At the ML-r²SCAN+rVV10 level, GeF2 (011) covered by hexagonal NbN (10-10) (remark: this method failed a lab check) shows a separation work of 0.47 J m⁻². At the ML-r²SCAN+rVV10 with HSE06 band edges level, a H_i center in Ag2CdSiTeSe3 [Cm, monoclinic] (at the chemical potential limit most favorable to the defect) (remark: further charges may be stable) shows a formation energy for E_F in the middle of the band gap of 1.51 eV. According to ML-HSE06 hybrid DFT, C14H19ClO [P21/m, monoclinic] has an estimated E_gap of 4.68 eV. According to an ML model of a learned potential, amorphous SiAsTeS (atomic ratio Si:As:Te:S = 14:13:39:34) has a density ρ of 3.83 g cm⁻³. At the ML-r2SCAN meta-GGA level, Eu4CdFeB4O12 [P-1, triclinic] shows a CBM effective mass of 0.73 mₑ. According to ML-r2SCAN meta-GGA, Na10Hf3Ti2P4N6 [Cc] has a κ_L (avg., isotopically pure, 300 K, r2SCAN-BTE) of 2.20 W/m-K. According to ML-r²SCAN+rVV10 with HSE06 band edges, Li (110) deposited on orthorhombic perovskite-structured LaInO3 (010) has an E_c − E_F at the interface of 0.92 eV. According to ML-r2SCAN meta-GGA, Hf4N [P-3m1] has a modulus of rigidity of 76 GPa. At the ML-r²SCAN+rVV10 level, MnSb [C2/m, monoclinic] shows an estimated E_gap of 0.00 eV. At the ML-r2SCAN meta-GGA level, LaCu2 on Si(111), with segregated Al shows an areal energy density of the interface of -0.46 J m⁻². At the ML-r2SCAN meta-GGA level, a neutral O vacancy in GeNb2O5 [Pmmm] (O-rich) shows a defect formation energy of 4.67 eV. At the ML-r²SCAN+rVV10 with HSE06 band edges level, the BaMg2P2 (10-11)/TiCoSb (110) heterojunction shows a VBO (BaMg2P2 − TiCoSb) of -0.73 eV.